Rough figures, taken from calculations and perturbed at random.

The single-vacancy formation energy for Co migration by the vacancy mechanism in Ag (Fm-3m, fcc, on Ag's site, paired with a vacancy of Ag), according to approximate r2SCAN, is 1.10 eV.
We consider diffusion of platinum-site manganese via platinum vacancies in fcc Pt (remark: In r2SCAN the guest polarises the host, so that the supercell has 16 Bohr magnetons at the lowest form, and 8 at the saddle), for which the approximate r2SCAN single-vacancy formation energy is 0.80 eV.
Turning to Zn migration by the vacancy mechanism in Ir (Fm-3m, fcc, on Ir's site, paired with a vacancy of Ir), the approximate r2SCAN single-vacancy formation energy amounts to 1.54 eV.
Based on approximate r2SCAN, the single-vacancy formation energy for diffusion of molybdenum-site indium via molybdenum vacancies in bcc Mo is estimated at 3.22 eV.
At the approximate r2SCAN level, the single-vacancy formation energy for diffusion of niobium-site gallium via niobium vacancies in bcc Nb is about 2.7 eV.
Approximate r2SCAN | Ni migration by the vacancy mechanism in Ta (Im-3m, bcc, on Ta's site, paired with a vacancy of Ta) | single-vacancy formation energy | 2.62 eV
As for vanadium migration by the vacancy mechanism in Au (Fm-3m, fcc, on Au's site, paired with a vacancy of Au), the single-vacancy formation energy with approximate r2SCAN comes out at 0.29 eV.
We report the approximate r2SCAN single-vacancy formation energy for diffusion of silver-site magnesium via silver vacancies in fcc Ag as 1.13 eV.
Here the single-vacancy formation energy for Mn migration by the vacancy mechanism in Ir (Fm-3m, fcc, on Ir's site, paired with a vacancy of Ir) is given by approximate r2SCAN as 1.89 eV.
The predicted single-vacancy formation energy for Nb migration by the vacancy mechanism in Pt (Fm-3m, fcc, on Pt's site, paired with a vacancy of Pt) (remark: The lowest form has the vacancy as far from the guest as the definition allows, so they may repel, and be kept together only by the definition), using approximate r2SCAN, is 0.5 eV.
Turning to diffusion of iridium-site cobalt via iridium vacancies in fcc Ir, the approximate r2SCAN single-vacancy formation energy amounts to about 2.0 eV.
Here the single-vacancy formation energy for diffusion of silver-site vanadium via silver vacancies in fcc Ag is given by approximate r2SCAN as about 0.80 eV.
The entry for diffusion of niobium-site zinc via niobium vacancies in bcc Nb records the approximate r2SCAN single-vacancy formation energy as 2.83 eV.
If approximate r2SCAN is used for diffusion of rhodium-site palladium via rhodium vacancies in fcc Rh, the resulting single-vacancy formation energy is about 1.77 eV.
Method: approximate r2SCAN; property: single-vacancy formation energy; structure: Ru migration by the vacancy mechanism in Pt (Fm-3m, fcc, on Pt's site, paired with a vacancy of Pt) (remark: The final single points moved r2SCAN's barrier by -0.27 eV, so it depends on the k-points, or on which electronic state a run finds); value: about 0.73 eV.
At the approximate r2SCAN level, the single-vacancy formation energy for diffusion of nickel-site gold via nickel vacancies in fcc Ni is 1.8 eV.
Note on diffusion of niobium-site rhenium via niobium vacancies in bcc Nb: single-vacancy formation energy with approximate r2SCAN is about 2.7 eV.
